Machine-learning estimates, not calculations

crystal, symmetry, system, functional, remark, result
2H-MoS2, -, Mg on the Mo sublattice and a vacancy left by a missing S atom side by side, ML-predicted HSE06, shallow levels aren't counted, (0/-1) level measured from the valence band maximum 0.57 eV
Al2O3, -, "Fe_Al-V_Al pair, q = -4, corundum", surrogate r2SCAN, -, hopping barrier for long-range diffusion 2.45 eV
cubic BAs, F-43m, molybdenum in place of one boron atom paired with a missing boron atom, ML-estimated HSE06, -, binding energy (positive if they attract) (Fermi level at the valence band's top) 1.36 eV
4H-carborundum, P6₃mc, "diffusion of carbon-site vanadium via carbon vacancies, +1 charge state", surrogate r²SCAN, -, migration barrier 5.29 eV